Compound; Space group; Theory; Volume [Å^3/atom]
K3LiHf2Si6Ge3Te21; P-1; ML-r²SCAN+rVV10; 34.3
LiNi2ScO4; Cmmm; ML-r²SCAN+U+rVV10; 9.43